Rough figures, taken from calculations and perturbed at random.

For the tetragonal PZT 50/50 (110) [perovskite (100)]/cubic germanium(100) interface, approximate r2SCAN+rVV10 gives the work of separation as about 0.58 J/m².
For a system consisting of the (Al_Ga–Al_Ga) defect complex in α-GaN, the approximate DFT (r2SCAN) binding energy (positive if they attract) (Al_Ga(0) + Al_Ga(0) → Al_Ga–Al_Ga(0)) is about 0.14 eV.
Applied to Mo Σ11(113) GB + C_i (site 1) + S_i (site 3) + Mo vacancy (loose site), approximate r2SCAN (Ansatz, on a learned potential's structure, coarse mesh) gives the segregation energy per defect as -1.16 eV.
Using approximate hybrid DFT (HSE06), we find that the transition level below conduction band (+2/+1) for Si on Al's site next to Zr on Al's site in wurtzite AlN (P63mc) is 1.54 eV.
Note that the approximate DFT (r2SCAN) free energy of segregation to grain boundaries for Cr in Pt at 900 K is about 0.1 eV.
The value we adopt for the approximate DFT (r2SCAN) segregation energy (from the interior of Si) of Be in place of Si at the interface of GaP on Si(001) (0.84×10¹⁴ per cm²) is about -1.3 eV.
Our approximate hybrid DFT (HSE06) estimate of the binding energy (positive if they attract) (between neutral defects) for the (F_i–H_i) defect complex in baddeleyite-type HfO2 (remark: F_i–H_i can rearrange into a lower defect; the host may rearrange around F_i(0); F_i can rearrange into a lower defect) is about 4.60 eV.
For the free energy of segregation to grain boundaries for cadmium in tungsten at 550 K, the approximate DFT (r2SCAN) value is -1.44 eV.
Density functional theory with approximate HSE06+SOC puts the hole barrier from the first layer into the second for the junction between gallium arsenide and GaAs0.375P0.25Sb0.375, pseudomorphic on GaAs(001) at about -0.33 eV.
Approximate DFT (r2SCAN) segregation energy (from the interior of In0.5Al0.5As) for the Te-for-As or Te-for-P substitution at the heterointerface of In0.5Al0.5As on (001)-oriented InP (0.72×10¹⁴/cm²): -0.10 eV.
Entry for Mg in place of Al, Ga or In at the interface of In0.5Al0.5As on In0.5Ga0.5As(001) (1.44×10¹⁴ per cm²): approximate DFT (r2SCAN) energy relative to the main interface site (in place of In, in the fourth atomic layer of In0.5Ga0.5As) = 0.09 eV.
We report the approximate DFT (r2SCAN) segregation energy (from the interior of Si) for Al replacing Ge or Si at the interface between Si0.5Ge0.5 and the Si(111) substrate (0.65×10¹⁴/cm²) (remark: the alloy is an ordered stand-in) as -0.27 eV.
Evaluating the valence offset (film less substrate) for rhombohedral germanium telluride (11-20) on cubic xenon(110) with approximate r2SCAN+rVV10 with HSE06 band edges gives 3.82 eV.
Based on approximate HSE06+SOC, the hole barrier from the first layer into the second for the junction between Si0.90625Sn0.09375 and Si0.40625Ge0.59375, pseudomorphic on Si0.5Ge0.5(001) is estimated at about -0.32 eV.
In this work, the binding energy (positive if they attract) (Fermi level at mid-gap) for the (Sr_Hf–Zr_Hf) defect complex in monoclinic HfO2 at the approximate hybrid DFT (HSE06) level is about 0.1 eV.
[approximate DFT (r2SCAN)] The vacancy formation energy for the Ge–vacancy pair moving on the Au sublattice in fcc Au (Fm-3m, #225) is 0.9 eV.
